orthorhombic As4 S3 Te3 (space group Pmc2_1) was studied in ML-r²SCAN+rVV10, where its bulk modulus equals 27.4 GPa.
orthorhombic As3 Mg1 Zn3 (space group Imm2) was studied in ML-r²SCAN+D4, where its bulk modulus equals 63 GPa.